P-4m2 CdZnTe2(100) [zincblende (110)] on Fm-3m CaSe(100) by ML-r2SCAN+rVV10 with HSE06 band edges -> valence offset (film less substrate) 0.59 eV
Cs4Rb3KH8 (R-3m, no. 166) by ML-DFT-r2SCAN (remark: without LO-TO splitting) -> highest zone-center phonon frequency 842 cm-1
cupric arsenate (P-1, no. 2), at 300 K by ML-DFT-r2SCAN -> isotopically pure lattice thermal conductivity 6.2 W/(m K)
LaNi3 on InGaAs2(110) by ML-DFT-r2SCAN -> interface energy -1.06 J/m²
amorphous As0.21Sb0.22Se0.1S0.47 by ML-r2SCAN+D3 (remark: a learned potential made the glass) -> estimated gap without tail states 1.78 eV
Ge3O (R32, no. 155), (01-12)-oriented surface by ML-DFT-r2SCAN -> adsorption energy of F by r2SCAN -1.07 eV
amorphous Ga74Mo26 oxide by ML-r2SCAN with HSE06's shift (remark: a learned potential made the glass; this method failed a lab check) -> estimated Tauc gap 3.96 eV
sodium niobium oxide (Pbcm, no. 57), (110)-oriented surface by ML-DFT-r2SCAN -> ionization energy 6.44 eV
cubic Fe(110)/orthorhombic InGaN2(010) [wurtzite (10-10)] by ML-r2SCAN+rVV10 with HSE06 band edges (remark: this method failed a lab check) -> electron barrier -0.07 eV
CaCo2O4 (I4_1/a, no. 88), neutral O vacancy, O-rich by ML-DFT-r2SCAN -> formation energy 3.39 eV
M'-GdTaO4(010)/fcc Cu(110), lattice match 4 by ML-r2SCAN+rVV10 (remark: this method failed a lab check) -> work of separation 1.09 J/m²
ZrIr2 in contact with SiGe(110) by ML-r2SCAN with HSE06 band edges (remark: this method failed a lab check) -> electron barrier 0.61 eV
GaSb/In0.625Al0.3125Ga0.0625As heterojunction on InAs(001) by ML-HSE06 with spin–orbit coupling (remark: this method failed a lab check) -> hole barrier from the first layer into the second 0.66 eV
C(110) (diamond type)/Pt(001) interface by ML-r2SCAN+rVV10 with HSE06 band edges -> electron barrier 3.99 eV
GaP/Ga0.9375In0.0625P heterojunction on GaP(001) by ML-HSE06 with spin–orbit coupling (remark: this method failed a lab check) -> electron barrier from the first layer into the second -0.01 eV
amorphous Al0.54Sc0.46O1.5 by ML-r2SCAN with HSE06's shift (remark: a learned potential made the glass; this method failed a lab check) -> estimated Tauc gap 5.75 eV
amorphous SiTeOxNy (Si:Te = 68:32, O:N = 37:63) by ML-r2SCAN+rVV10 (remark: a learned potential made the glass) -> formation energy -1.29 eV/atom
YIr3PdAl (P2/m, no. 10) by ML-DFT-r2SCAN -> plasma frequency 4.06 eV
HfZrMo4O16 (P-3m1) by ML-HSE06, on the structure from r2SCAN+rVV10 -> electronic permittivity in HSE06 3.63
ScRhIn5 (P4/mmm) by ML-DFT-r2SCAN -> shear modulus 34.3 GPa
Pm-3m MgAg(110) on I4/mcm Ni2B(110) by ML-r2SCAN+rVV10 (remark: this method failed a lab check) -> work of separation 3.12 J/m²
Cd3CoSe4O12 (P-3m1, no. 164) by ML-r2SCAN+U+rVV10 -> formation energy -1.14 eV/atom
MnO(PO4) (C2/c, no. 15) by ML-r2SCAN+U -> mean electron effective mass 1.72 m_e
Pd4Cu4Au (I4/mmm, no. 139) by ML-DFT-r2SCAN -> formation energy -0.10 eV/atom
Ba2Ca2Ge4TeS7 (P-1, no. 2), neutral S vacancy, S-rich by ML-r2SCAN+rVV10 -> formation energy 2.63 eV
C8H12Ta2O2 (P2_1/c, no. 14) by ML-r2SCAN+rVV10 -> hole mass 5.5 m_e
SrBe5Sb4 (P-3m1, no. 164) by ML-r2SCAN+rVV10 (remark: without LO-TO splitting) -> highest zone-center phonon frequency 475 cm-1
Mg14MnTiO16 (Pmmm, no. 47) by ML-r2SCAN+U -> hole mass 20.5 m_e
Ga0.75Al0.25As/GaSb0.3125P0.6875 heterojunction on AlP(110) by ML-HSE06 with spin–orbit coupling (remark: this method failed a lab check) -> electron barrier from the first layer into the second -0.10 eV
ScPtGaAl (C2/m, no. 12), Pt–Al exchange defect, charge: 0 by ML-DFT-r2SCAN -> energy to exchange two nearby atoms 2.03 eV
FZn2InTe4 (I-42m, no. 121) by ML-HSEsol -> electronic permittivity 7.76
ScPd2Ga on c-BN(001) by ML-DFT-r2SCAN -> interface energy 3.44 J/m²